Properties predicted by machine learning for materials that may not exist

an ML model of the study of adsorption in HSE06 (starting from r²SCAN's structures) run on CaScAg2 (P4/mmm), (110) surface finished: HSE06 adsorption energy of C = 2.31 eV
ML-RPBE run on Sc2Nd4GeTe5 (P-3m1), (01-14) surface finished: ΔE_N (RPBE) = -0.70 eV
ML-RPBE run on ordered SrSe0.75S0.25 (R3m), (11-20) face finished: ΔE_H (RPBE) = 1.34 eV
an ML model of the study of adsorption in HSE06 (starting from r²SCAN+rVV10's structures) run on Dy6Ga7Cu6W2 (P1), (-132) surface finished: HSE06 adsorption energy of CO = -2.38 eV
an ML model of the study of adsorption in HSE06+D4 (starting from r²SCAN's structures) run on CuSi4Mo (Imm2), (301) surface finished: HSE06+D4 adsorption energy of hydrogen = -0.64 eV
ML-RPBE run on Sr3ScV2Si3 (P3m1), (10-13) surface finished: ΔE_N (RPBE) = -1.63 eV
ML-RPBE run on Zr2Sc3Ga5Au15 (R-3m), (10-14) face finished: ΔE_N (RPBE) = -0.63 eV
ML-BEEF-vdW, on RPBE's structures run on HfTi2NbN2 (Immm), (001) surface finished: E_ads(H) from BEEF-vdW = -0.57 eV
ML-RPBE run on CaCo2P2 (I4/mmm), (0 0 1) face finished: CO adsorption energy (RPBE) = -1.00 eV
ML-RPBE run on Au2Ta5Mo2N6 (P3m1), (01-13) surface finished: CH3 adsorption energy (RPBE) = 0.11 eV
ML-r²SCAN run on Mo13O33 (C2), (0 1 0) face finished: r²SCAN adsorption energy of H = -0.57 eV
an ML model of the study of adsorption in HSE06+D4 (starting from r²SCAN+rVV10's structures) run on Sr8Bi3Sb3 (C2), (1 1 1) face finished: E_ads of CO (HSE06+D4) = -0.87 eV
ML-RPBE run on ordered Hg0.25Zn0.75Te (Pmn21), (0 1 0) face finished: ΔE_H (RPBE) = 1.34 eV
ML-BEEF-vdW, on RPBE's structures run on Sc2Ti3Si4 (P21/c), (011) surface finished: BEEF-vdW-computed energy of adsorption for CO = -2.35 eV
an ML model of the study of adsorption in HSE06 (starting from r²SCAN's structures) run on Co2ZnIn (Fm-3m), (110) surface finished: HSE06 adsorption energy of S = -2.05 eV
ML-RPBE run on Zr6CO (R3m), (10-17) face finished: ΔE_H (RPBE) = -1.26 eV
ML-r²SCAN run on MnCoNiZn (I-4m2), (0 0 1) face finished: ΔE_ads(OOH) at the r²SCAN level = 2.68 eV
an ML model of the study of adsorption in HSE06 (starting from r²SCAN's structures) run on MgGa3Be4 (I4/mmm), (4 1 1) face finished: HSE06 adsorption energy of CO = -0.88 eV
ML-RPBE run on Ca8Te8IrPt6Rh (C2/m), (0 1 0) face finished: CO adsorption energy (RPBE) = -1.43 eV
ML-RPBE run on Au2Rh3Sn (P-3m1), (11-20) face finished: ΔE_H (RPBE) = -0.42 eV
ML-RPBE run on BiCuTeO6 (Pc), (0 1 0) face finished: OH adsorption energy (RPBE) = 1.28 eV
an ML model of the study of adsorption in HSE06 (starting from r²SCAN's structures) run on ScAlTiO5 (Pnma), (111) surface finished: HSE06 adsorption energy of F = 0.73 eV
ML-RPBE run on Y5TiP6 (C2/m), (2 0 -1) face finished: OH adsorption energy (RPBE) = -0.83 eV
ML-RPBE run on Ni3Sb8 (R-3), (0001) surface finished: OOH adsorption energy (RPBE) = 3.82 eV